crystal	space group	system	method	remark	(+1/0) charge transition level above the VBM [eV]
Li6CdGe3Te2S8	C2	Li on Te's site	ML-r2SCAN with HSE06 band edges	further charges may be stable	1.64
Mn₃VTe₄	P6₃/mmc	sulfur substituting for tellurium	ML-r2SCAN with HSE06 band edges	further charges may be stable	0.01
CdTe	P6₄22	interstitial lithium	ML-HSE06 hybrid DFT	further charges may be stable	0.96
La₂AsP	P4̄m2	phosphorus self-interstitial	ML-HSE06 hybrid DFT	further charges may be stable	0.25
GeAsSe	C2/m	chlorine substituting for selenium	ML-HSE06 hybrid DFT	further charges may be stable	0.70
SnTa2O6	C2/c	W on Ta's site	ML-r2SCAN with HSE06 band edges	further charges may be stable	1.86
Cu₂InAlTe₄	I4̄	tin substituting for indium	ML-HSE06 hybrid DFT	further charges may be stable	0.80
B₃GaP₄	P4̄3m	phosphorus self-interstitial	ML-r2SCAN with HSE06 band edges	further charges may be stable	0.79
CdZn₄O₅	I4̄m2	oxygen self-interstitial	ML-r2SCAN with HSE06 band edges	further charges may be stable	0.73
Ba₃ZnNb₂O₉	P3̄m1	promethium substituting for barium	ML-DD-RSH-CAM	further charges may be stable; 4f levels left out	4.83
BaMoO4	P21/c	N on O's site	ML-HSE06 hybrid DFT	further charges may be stable	2.36
Nb2FeRuSb2	Pm	Ru on Nb's site	ML-HSE06 hybrid DFT	further charges may be stable	0.63
In₃AsP₂	Cc	interstitial hydrogen	ML-r2SCAN+rVV10 with HSE06 band edges	further charges may be stable	1.05
BaZrO₃	Pm3̄m	nitrogen substituting for oxygen	ML-r2SCAN with HSE06 band edges	further charges may be stable	1.57
Na₂LaAlS₄	I4̄2m	lanthanum monovacancy	ML-DD-RSH-CAM	further charges may be stable	1.35
Be2GaSnGeP4N	C2/c	Ge on Be's site	ML-r2SCAN with HSE06 band edges	further charges may be stable	1.28
CaFe2O4-type BaLa₂O₄	-	zirconium substituting for lanthanum	ML-HSE06 hybrid DFT	further charges may be stable	4.57
Cs3GaSe3	C2/m	Cl on Se's site	ML-DD-RSH-CAM	further charges may be stable	3.12
MnC₂O₄	Pmna	carbon monovacancy	ML-r2SCAN with HSE06 band edges	further charges may be stable	0.76
CuHCO₂	Pnna	hydrogen monovacancy	ML-r2SCAN with HSE06 band edges	further charges may be stable	0.36
HgZn₄Si₅As₁₀	C2	silicon-on-zinc antisite	ML-r2SCAN with HSE06 band edges	further charges may be stable	1.28
Rb2Se2	P-62m	Na on Se's site	ML-r2SCAN+rVV10 with HSE06 band edges	further charges may be stable	1.10
Cd2OS	P-4m2	O on Cd's site	ML-HSE06 hybrid DFT	further charges may be stable	0.76
BN	P6₃mc	platinum substituting for nitrogen	ML-r2SCAN with HSE06 band edges	further charges may be stable	2.32